# Predictions of a model fitted to DFT for materials that may not exist

We ran ML-DFT (r2SCAN) on non-crystalline Co68Si18B14 (at.%) (remark: a learned potential made the glass) and found that its E_form is -0.09 eV atom⁻¹.